Q: What does ML-r2SCAN give for a hafnium digermanide contact on silicon(111), with P segregated at the interface?
A: The interface energy is 0.57 J m⁻².

Q: What does ML-r2SCAN give for ZrZn2 on AlN(10-10)?
A: The interface energy is 1.51 J m⁻².

Q: What does ML-r2SCAN give for a PdZn contact on O-terminated diamond(111)?
A: The interface energy is -1.99 J m⁻².

Q: What does ML-r2SCAN give for a LaPd3 contact on gallium nitride (000-1)?
A: The interface energy is 1.16 J m⁻².

Q: What does ML-r2SCAN give for a Ti5Ge3 contact on boron arsenide (001)?
A: The interface energy is 0.87 J m⁻².

Q: What does ML-r2SCAN give for a titanium monoselenide contact on cadmium selenide (0001)?
A: The interface energy is 0.07 J m⁻².

Task: estimate the ML-r2SCAN result for TiIr on Cd2SeTe(110).
Answer: interface energy 0.68 J m⁻²

Q: What does ML-r2SCAN give for PdCoO2 on InGaAs2(110)?
A: The interface energy is -1.48 J m⁻².

Task: estimate the ML-r2SCAN result for a thallium contact on zinc sulfide (110).
Answer: interface energy 0.39 J m⁻²

Q: What does ML-r2SCAN give for a trivanadium silicide contact on beryllium telluride (110)?
A: The interface energy is 1.31 J m⁻².

Task: estimate the ML-r2SCAN result for a Zr3Ga2 contact on cadmium sulfide (0001).
Answer: interface energy -1.18 J m⁻²

Task: estimate the ML-r2SCAN result for an iridium oxide contact on zinc telluride (001).
Answer: interface energy -0.77 J m⁻²

Q: What does ML-r2SCAN give for a titanium monotelluride contact on diamond(111)?
A: The interface energy is 2.76 J m⁻².

Task: estimate the ML-r2SCAN result for a Nb3Te contact on zinc telluride (001).
Answer: interface energy 0.72 J m⁻²

Q: What does ML-r2SCAN give for ErSb on 6H-SiC(0001)?
A: The interface energy is 1.76 J m⁻².

Q: What does ML-r2SCAN give for an Y2Au contact on zinc oxide (10-10)?
A: The interface energy is -5.34 J m⁻².

Q: What does ML-r2SCAN give for a RhSn2 contact on silicon(111), with Li segregated at the interface?
A: The interface energy is 0.29 J m⁻².

Task: estimate the ML-r2SCAN result for a tantalum disulfide contact on cadmium sulfide (10-10).
Answer: interface energy 0.62 J m⁻²

Q: What does ML-r2SCAN give for Ni5Ga3 on CdS(0001)?
A: The interface energy is 0.88 J m⁻².

Task: estimate the ML-r2SCAN result for ZrCu5 on CdSe(0001).
Answer: interface energy 0.04 J m⁻²

Task: estimate the ML-r2SCAN result for a titanium aluminum carbide 312 contact on β-Ga2O3(-201).
Answer: interface energy -4.01 J m⁻²

Task: estimate the ML-r2SCAN result for a vanadium digermanide contact on InGaP2(001).
Answer: interface energy 0.93 J m⁻²

Task: estimate the ML-r2SCAN result for a cobalt contact on O-terminated diamond(100).
Answer: interface energy -0.14 J m⁻²

Task: estimate the ML-r2SCAN result for Cu on Ge(110).
Answer: interface energy 1.00 J m⁻²